According to ML-r²SCAN+U and HSE06, manganese hexafluorotitanate [P3̄c1, trigonal] has a birefringence of 0.017.
According to ML-DFT-r2SCAN, BaO₇Sr₂Th₂ [I4/mmm, tetragonal] has a birefringence of 0.029.
At the ML-DFT-r2SCAN level, Fe4HgZnSn2S8 [P-42m] shows a birefringence of 0.133.
At the ML-HSE06, on the structure from r²SCAN+U, of the electrons alone, at long wavelengths level, ordered Cs₀.₅Rb₀.₅FeF₄ [I4̄, tetragonal] shows a birefringence of 0.007.
At the ML-HSEsol, of the electrons alone, at long wavelengths level, GeP₄ [Cmc2₁, orthorhombic] shows a birefringence of 0.440.
At the ML-DFT-HSE06 level, titanium nitride bromide [R3̄m, rhombohedral] shows a birefringence of 0.599.
According to ML-DFT-HSE06, CdGaInS₃Se [P1, triclinic] has a birefringence of 0.034.
According to ML-DFT-r2SCAN, ordered Mg₁.₇₅Zn₀.₂₅Nb₂O₇ [P1̄, triclinic] has a birefringence of 0.110.
According to ML-r²SCANh, of the electrons alone, at long wavelengths, AgBiO₁₂Ra₂Ti₄ [Amm2, orthorhombic] has a birefringence of 0.076.
At the ML-DFT-HSE06 level, Ga2Cu3Sb4P3 [P212121] shows a birefringence of 0.073.
According to ML-DFT-r2SCAN, K2Pb(NH2)6 [R-3] has a birefringence of 0.062.
According to ML-DFT-r2SCAN, GdO₂₄Sc₁₅ [C2, monoclinic] has a birefringence of 0.008.
According to ML-DFT-HSE06, Fr₂Ga₂S₇ [C2/c, monoclinic] has a birefringence of 0.175.
At the ML-DFT-HSE06 level, H₁₂I₂Sr₇ [P6̄, hexagonal] shows a birefringence of 0.018.
At the ML-DFT-HSE06 level, B₂O₆RaZn₂ [P1̄, triclinic] shows a birefringence of 0.098.
At the ML-DFT-r2SCAN level, La₂O₇V₂ [Fd3̄m, cubic] shows a birefringence of 0.003.
According to ML-DFT-HSE06, CrCu₂InO₄ [P3̄m1, trigonal] has a birefringence of 0.210.
According to ML-DFT-r2SCAN, SrNaSF [P-3m1] has a birefringence of 0.057.
According to ML-DFT-r2SCAN, La₄N₂O₃ [Pnnm, orthorhombic] has a birefringence of 0.126.
According to ML-DFT-HSE06, SeAs [P21/c] has a birefringence of 0.530.
At the ML-r²SCAN and r²SCAN+rVV10 level, Sb₂Sr₂Zn [Cmc2₁, orthorhombic] shows a birefringence of 0.063.
At the ML-r²SCAN+U+rVV10 and HSE06 level, Ba6Ti3CrAsS15 [R3c] shows a birefringence of 0.066.
According to ML-DFT-HSE06, Au₂Cl₈Pd [P2₁/c, monoclinic] has a birefringence of 0.490.
At the ML-DFT-HSE06 level, S₄SrTm₂ [Pnma, orthorhombic] shows a birefringence of 0.063.